Y2GeTeO8 (space group Cmmm); ML-HSE06; predicted Eg^SOC: 3.60 eV
MnInGaCu2Pd9 (space group P4/mmm); ML-r2SCAN; current spin polarization: 23 %
Ga2Ce4Li4Ge13 (space group Fddd); ML-r2SCAN; elastic modulus c66: 47.9 GPa
InAsS3 (space group Cmc21); ML-GW (G₀W₀@r2SCAN); predicted smallest direct band-gap energy Eg,dir: 2.17 eV
Cu4NiMgZr6 (space group Amm2); ML-r2SCAN; plasmonic figure of merit −ε′/ε″ at 633 nm: 0.20
TiSi4Au (space group P4/mmm); ML-r2SCAN; interband imaginary permittivity ε″ at 2 eV: 26.5
WO2F2 (tungsten dioxydifluoride) (space group Cmcm); ML-r2SCAN+rVV10 and r2SCAN; frequency ω of the strongest infrared-active mode: 730 cm-1
CsCuTiSeS2 (space group C2221); ML-r2SCAN+rVV10; vibrational Helmholtz free energy at 200 K: 4.5 meV atom⁻¹
CdBe4Po5 (space group I-4); ML-r2SCANh; mass per unit volume: 7.44 g/cm^3
BaIr2Ge2 (space group I4/mmm); ML-r2SCAN; total solar absorptance of an opaque surface: 53.2 %
MoZnCa2Se6 (space group R3), T/K = 300; ML-r2SCAN; v_median of heat-carrying phonons: 1.75 km s⁻¹
BaCuScTe2S (space group Cmcm); ML-r2SCAN+rVV10; highest Γ-point LO phonon wavenumber: 297 cm-1